{"compound": "(100) In₂Ru₅W₁₃ surface", "space_group": "Cm", "method": "ML-RPBE", "adsorption energy of atomic hydrogen at the GGA-RPBE level [eV]": -0.4}
{"compound": "(10-1) Nb₂Mn₃Fe surface", "space_group": "C2", "method": "ML-RPBE", "adsorption energy of CO calculated with the RPBE functional [eV]": -2.2}
{"compound": "(110) Hf₃Pt₄ surface", "space_group": "I4/mmm", "method": "ML-BEEF-vdW, on RPBE's structures", "H adsorption energy (BEEF-vdW) [eV]": -0.4}
{"compound": "(110) Co₂FeMo surface", "space_group": "P4/mmm", "method": "an ML model of the study of adsorption in HSE06 (starting from r2SCAN+rVV10's structures)", "HSE06 adsorption energy of O [eV]": -1.1}
{"compound": "F2SnTeS2", "space_group": "Cmc21", "system": "(100) surface", "method": "an ML model of the study of adsorption in HSE06+D4 (starting from r2SCAN's structures)", "HSE06+D4 adsorption energy of sulfur [eV]": 0.9}
{"compound": "(10-12) Ac₂La₂InTeO₂ surface", "space_group": "P31m", "method": "ML-DFT (r2SCAN)", "H adsorption energy (r2SCAN) [eV]": -0.8}
{"compound": "(001) CaCu₂O₄ surface", "space_group": "I4₁/a", "method": "an ML model of the study of adsorption in HSE06 (starting from r2SCAN's structures)", "HSE06 adsorption energy of OH [eV]": 0.9}
{"compound": "(001) Sr₂Au₃Ge surface", "space_group": "Pmm2", "method": "ML-RPBE", "adsorption energy of atomic oxygen at the GGA-RPBE level [eV]": -0.4}
{"compound": "(010) CuCdSiO₄ surface", "space_group": "Pnma", "method": "ML-RPBE", "adsorption energy of atomic hydrogen at the GGA-RPBE level [eV]": -0.8}
{"compound": "(100) TiZn₃C₄ surface", "space_group": "Pm-3m", "method": "ML-RPBE", "adsorption energy of atomic nitrogen at the GGA-RPBE level [eV]": 0.1}
{"compound": "(100) ScMg₂Au surface", "space_group": "F-43m", "method": "ML-RPBE", "adsorption energy of atomic hydrogen at the GGA-RPBE level [eV]": -0.5}
{"compound": "Ba2Sr3Zn4", "space_group": "P21/c", "system": "(10-1) surface", "method": "an ML model of the study of adsorption in HSE06 (starting from r2SCAN's structures)", "HSE06 adsorption energy of F [eV]": -2.8}
{"compound": "(100) HfCr₄As₄ surface", "space_group": "I4/m", "method": "an ML model of the study of adsorption in HSE06 (starting from r2SCAN+rVV10's structures)", "HSE06 adsorption energy of H [eV]": -0.2}
{"compound": "(101) Sc₂TeO₆ surface", "space_group": "P4₂/mnm", "method": "ML-BEEF-vdW, on RPBE's structures", "O adsorption energy (BEEF-vdW) [eV]": 2.9}
{"compound": "Te2NO", "space_group": "R-3m", "system": "(11-20) surface", "method": "ML-RPBE", "adsorption energy of atomic nitrogen at the GGA-RPBE level [eV]": 1.7}
{"compound": "(211) Li₆BaCe₆B₆₀ surface", "space_group": "Imm2", "method": "an ML model of the study of adsorption in HSE06 (starting from r2SCAN's structures)", "HSE06 adsorption energy of NH₃ [eV]": -1.4}
{"compound": "(100) YZr₃Pt₄Ge₄ surface", "space_group": "P-43m", "method": "ML-RPBE", "adsorption energy of atomic chlorine at the GGA-RPBE level [eV]": -2.0}
{"compound": "(01-11) TaTiC surface", "space_group": "P3m1", "method": "an ML model of the study of adsorption in HSE06 (starting from r2SCAN's structures)", "HSE06 adsorption energy of OH [eV]": -2.4}
{"compound": "(01-15) Y₂MgSe surface", "space_group": "R-3m", "method": "ML-RPBE", "adsorption energy of atomic sulfur at the GGA-RPBE level [eV]": -3.2}
{"compound": "(011) CuTiSe₂ surface", "space_group": "P2₁/m", "method": "ML-RPBE", "adsorption energy of atomic hydrogen at the GGA-RPBE level [eV]": 0.5}
{"compound": "MgAuZn", "space_group": "P63/mmc", "system": "(10-10) surface", "method": "ML-DFT (r2SCAN)", "O adsorption energy (r2SCAN) [eV]": -0.8}
{"compound": "(130) K₂PtS₂ surface", "space_group": "Immm", "method": "an ML model of the study of adsorption in HSE06 (starting from r2SCAN's structures)", "HSE06 adsorption energy of S [eV]": 0.1}
{"compound": "(01-11) MgTi₄Mo₂N₃ surface", "space_group": "P321", "method": "an ML model of the study of adsorption in HSE06 (starting from r2SCAN's structures)", "HSE06 adsorption energy of Cl [eV]": -2.8}
{"compound": "(0001) Nb₃₅TlAu₃GeC₂₈Bi₁₀ surface", "space_group": "R3", "method": "ML-BEEF-vdW, on RPBE's structures", "E_ads of OOH (BEEF-vdW) [eV]": 4.0}